At the ML-r²SCAN level, rhombohedral V₂Sc₃Y₃SeO (space group #148) shows a modulus of rigidity of 43.5 GPa.
At the ML model of a dielectric-dependent hybrid + SOC level, the interface of LaScₓIn₁₋ₓO₃ (x = 0.5) with Ba₀.₅Pb₀.₅Zr₀.₇₅Ge₀.₂₅O₃, (001) orientation, at the in-plane lattice constant of Sr₀.₅Pb₀.₅SnO₃ (remark: this method failed a lab check) shows a conduction band offset E_c(Ba₀.₅Pb₀.₅Zr₀.₇₅Ge₀.₂₅O₃) − E_c(LaSc₀.₅In₀.₅O₃) of -1.58 eV.
At the ML-r2SCAN+rVV10 with HSE06 band edges level, 1L-PtSe₂ in contact with HfSiS (remark: this method failed a lab check) shows a φ_Bn of 0.76 eV.
According to ML-r²SCAN, In and Bi on each other's sites in BiInS2 (space group R-3m) (charge: 0) has an E_f (close antisite pair) of 0.44 eV.
According to ML-r2SCAN+rVV10, amorphous Sn₀.₅₅Zn₀.₂₄Zr₀.₁₃Hf₀.₀₈O₁.₇₆ (remark: a learned potential made the glass) has a volumetric mass density of 6.54 g/cm3.
According to ML-r2SCAN+U, cubic Cu₃Fe₂Mn₈Ge₃Se₂₄ (space group #204) has a modulus of rigidity of 25.4 GPa.
According to an ML model of the study of a defect (r2SCAN, against HSE06's band edges), interstitial F in Zn2SiO4 (space group I-42d) (remark: further charges may be stable) has a defect formation energy for a midgap Fermi level, minimized over the allowed atomic chemical potentials of 2.41 eV.
According to ML-r2SCAN+rVV10, amorphous Al₀.₅₈Si₀.₁₅Ta₀.₁₄P₀.₁₃O₁.₈₄₅ (remark: a learned potential made the glass) has an elastic modulus (E) of 102 GPa.
At the ML-r2SCAN with HSE06 band edges level, titanium-site silicon in cubic TiMg₆O₈ (space group #225) (remark: further charges may be stable) shows an E(0/1−) - E_VBM of 5.50 eV.
According to ML-r²SCAN, crystalline NbTaN2 on amorphous HfSiO4 (remark: a learned potential made the glass; this method failed a lab check) has a metal gate effective work function of 4.91 eV.
According to ML-r2SCAN+rVV10, amorphous Al₀.₆₂Na₀.₂₉Ta₀.₀₉O₁.₃ (remark: a learned potential made the glass) has an elastic modulus (E) of 94 GPa.
According to ML-r2SCAN+rVV10, La4Ge5Pt4Se2Br4 (space group Cm) has a B_0 of 50.4 GPa.
According to ML-r2SCAN+rVV10, Fm-3m NaF(100) on I4mm BaSrTi2O6(110) [perovskite (100)] (remark: this method failed a lab check) has an interface separation energy of 1.12 J/m².
At the ML-r²SCAN level, amorphous Si₀.₅₈Ta₀.₂₁Sc₀.₂₁O₂ (remark: a learned potential made the glass) shows a ΔE_f of -3.06 eV/atom.
At the ML model of the study of adsorption in HSE06 (starting from r2SCAN's structures) level, orthorhombic RhZrHf(021) (space group #63) shows a fluorine adsorption energy calculated with the HSE06 hybrid functional of -2.65 eV.
According to ML-r2SCAN+rVV10, K(110) on Nb2O5(111) (B-type pentoxide structure) (remark: this method failed a lab check) has a work of interfacial separation per unit area of 1.09 J/m².
According to ML-r²SCAN, rhombohedral W₂IrGa₂Zn₃Tb(112̄3) (space group #166) has a specific surface energy of 1.68 J/m².
At the ML-r2SCAN+rVV10 level, 1L-PbI₂ in contact with ZrSiTe shows an ideal work of separation (unrelaxed) of 0.19 J/m².
At the ML model of a dielectric-dependent hybrid + SOC level, the interface of LaₓY₁₋ₓInO₃ (x = 0.5) with KTaₓNb₁₋ₓO₃ (x = 0.75), (001) orientation, at the in-plane lattice constant of La₀.₅Y₀.₅Al₀.₂₅Sc₀.₇₅O₃ (remark: this method failed a lab check) shows a conduction band offset E_c(KTa₀.₇₅Nb₀.₂₅O₃) − E_c(La₀.₅Y₀.₅InO₃) of -1.59 eV.
At the ML-r2SCAN+rVV10 level, Y/Sb site exchange in orthorhombic ZrYSi₂Sb₂ (space group #64) (charge: 0) shows an E_f (close antisite pair) of 2.76 eV.
At the ML-r²SCAN level, hexagonal Ir₃PdRe₃Hf(202̄1) (space group #187) shows a work function Φ of 4.73 eV.
At the ML-r²SCAN level, K in Ag at 850 K shows a ΔG_seg at grain boundaries of -0.78 eV.
At the ML-r2SCAN+rVV10 level, amorphous Zr₀.₆₇La₀.₂₃Nb₀.₁O₁.₉₃₅ (remark: a learned potential made the glass) shows a volumetric mass density of 5.63 g/cm3.
According to ML-r2SCAN+rVV10 with HSE06 band edges, 1L-WSSe (Se side down) in contact with Zn(101̄0) (remark: this method failed a lab check) has a φ_Bn of 1.03 eV.
At the ML-r2SCAN+rVV10 level, rhombohedral YSbSe₃(0001) (space group #148) (from the bulk band edges) shows a valence band maximum below the vacuum level of 5.66 eV.
According to ML-r²SCAN, orthorhombic GaZnPt₄Ge₂(100) (space group #36) has a specific surface energy of 1.24 J/m².
At the ML-r²SCAN level, SiO₂/HfO₂ (amorphous, oxide dipole layer with Li/B = 75/25) (remark: a learned potential made the glass; this method failed a lab check; the HfO2 is largely crystalline) shows a change in threshold voltage of -0.806 V.
At the ML-HSE level, monoclinic Na₁₅SrSe(CN₂)₇(SeH) (space group #8) shows a predicted energy band gap of 3.96 eV.
According to an ML model of the study of adsorption in HSE06+D4 (starting from r2SCAN's structures), the (001) surface of Zr4InN2 (space group Cmcm) has an adsorption energy E_ads of CO calculated using HSE06 with the D4 dispersion correction of -3.29 eV.
At the ML-r2SCAN with HSE06 band edges level, the PtSb/Si(110) contact (remark: this method failed a lab check) shows a φ_Bn of 0.72 eV.
According to ML-r2SCAN+rVV10, amorphous La₀.₅₅Zr₀.₂₇Ca₀.₁₈O₁.₅₄₅ (remark: a learned potential made the glass) has an elastic modulus (E) of 88 GPa.
At the ML-r2SCAN+rVV10 with HSE06 band edges level, an indium antisite on the yttrium site in monoclinic InY₂CsSe₄ (space group #6) (Δμ at the growth limit of lowest defect ΔH_f) (remark: further charges may be stable) shows a formation energy (E_F = E_g/2) of 0.38 eV.